Properties predicted by machine learning for materials that may not exist (not first-principles results).

Sr2La3Ti6V6Si9Pb4 (P-62m) was studied in ML-r2SCAN, where its interband ε2 (1.25 eV) equals 22.8.

Within ML-r2SCAN, Sr2Sc5Ti5Cu12 (P3m1) is found to have an interband ε2 (1.25 eV) of 24.2.

Within ML-r2SCAN, Mg6CuGa (P4/mmm) is found to have an interband ε2 (1.25 eV) of 45.9.

Within ML-r2SCAN, Mn2Co4Ga (P4mm) is found to have an interband ε2 (1.25 eV) of 25.5.

Within ML-r²SCAN+rVV10, Ge2TaTe2 (P63/mmc) is found to have an interband ε2 (1.25 eV) of 15.6.

Within ML-r2SCAN, PdAu3Bi4 (Pmm2) is found to have an interband ε2 (1.25 eV) of 36.3.

CaZn4Al2 (I4/mmm) was studied in ML-r2SCAN, where its interband ε2 (1.25 eV) equals 52.4.

Ni12SiB3 (Pm) was studied in ML-r2SCAN, where its interband ε2 (1.25 eV) equals 34.7.

Within ML-r2SCAN, Sc5MgNi4 (P4/mmm) is found to have an interband ε2 (1.25 eV) of 11.3.

Within ML-r2SCAN, BaPdSrCe2 (I-4m2) is found to have an interband ε2 (1.25 eV) of 24.0.

Within ML-r2SCAN, YScPdAg (F-43m) is found to have an interband ε2 (1.25 eV) of 7.1.

Zn16Co9Cu3Au4 (Cmmm) was studied in ML-r2SCAN, where its interband ε2 (1.25 eV) equals 27.4.

In3AgHg3P3Pt3 (P4mm) was studied in ML-r2SCAN, where its interband ε2 (1.25 eV) equals 23.1.

Within ML-r2SCAN, Zn3CoCu2Ag3Rh3 (I4mm) is found to have an interband ε2 (1.25 eV) of 33.0.

Ba2CaGa2 (P-3m1) was studied in ML-r2SCAN, where its interband ε2 (1.25 eV) equals 23.4.

Within ML-r2SCAN, PdZn4 (C2/m) is found to have an interband ε2 (1.25 eV) of 30.4.